Properties predicted by machine learning.

At the ML-r²SCAN level, paired Al-on-Ti and Ti-on-Al antisites in TiAl12 [P63/m] (charge: 0) shows an energy cost of swapping two nearby atoms of 1.30 eV.
According to ML-r²SCAN+rVV10, monolayer WSSe (Se side down) on CoSi2(110) has a W_ad (unrelaxed) of 0.45 J/m^2.
According to ML-r²SCAN+rVV10 with HSE06 band edges, monolayer WSe2 on TaN(100) (remark: this method failed a lab check) has an electron barrier height of 0.44 eV.
According to an ML model of a dielectric-dependent hybrid+SOC, K0.5Na0.5SbO3/AgNbO3 on Ba0.5Pb0.5TiO3(001) (remark: this method failed a lab check) has a VBO (K0.5Na0.5SbO3 relative to AgNbO3) of -1.27 eV.
At the ML-r²SCAN+rVV10 level, the I-42m Zr3GeO8(001)/Ia-3 In2O3(110) interface (remark: this method failed a lab check) shows an interfacial work of separation of 1.80 J/m^2.
According to ML-r²SCAN, the amorphous SiO2/HfO2 interface modified by an oxide layer of 75 at.% Nd and 25 at.% Zr on a cation basis (remark: a learned potential made the glass; this method failed a lab check; the HfO2 is largely crystalline) has a threshold-voltage change (ΔV_TH) of -0.464 V.
According to ML-r²SCAN, FePdB [Cmcm] has a compression modulus of 209 GPa.
At the ML-HSE level, melt-quenched amorphous SiYOxNy (Si:Y = 85:15, O:N = 88:12) (remark: a learned potential made the glass) shows an estimated electronic band gap taking tail states into account of 5.00 eV.
According to ML-r²SCAN on a learned potential's paths, Si migration by the interstitial mechanism in Se2GeSi3 [C2221] (path: the easiest) has a migration barrier of 0.59 eV.
At the ML-HSE level, Ca2SrMoO6 [R-3] shows an estimated band gap of 3.86 eV.
According to ML-r²SCAN+rVV10, melt-quenched amorphous Si0.71Al0.17La0.12O1.855 (remark: a learned potential made the glass) has an E_form of -3.10 eV/atom.
According to ML-r²SCAN with HSE06's shift, melt-quenched amorphous Ga0.07Sb0.44Se0.49 (remark: a learned potential made the glass; this method failed a lab check) has an estimated band gap energy by the Tauc method of 0.89 eV.
According to ML-HSE, LaInO3 [Ibca] has a clamped-ion dielectric permittivity ε(∞) of 3.97.
According to ML-r²SCAN+rVV10 with HSE06 band edges, Cmcm CaSO4(100)/P63/mmc MoSe2(0001), coincidence cell 2 has a VBO (CaSO4 relative to MoSe2) of -3.50 eV.
At the ML-r²SCAN with HSE06 band edges level, WIr3 on CdS(0001) (remark: this method failed a lab check) shows an electron barrier height of 0.08 eV.
At the ML-HSE06+SOC level, AlAs0.25P0.75/Si0.09375Ge0.90625 on AlAs(110) (remark: this method failed a lab check) shows a VBO (AlAs0.25P0.75 relative to Si0.09375Ge0.90625) of -1.41 eV.